Calculated results with some random noise added

Task: estimate the approximate HSE result for a Sn–Al defect pair (SnHf–AlHf) in m-hafnium dioxide.
Answer: transition level above valence band (0/-1) 0.29 eV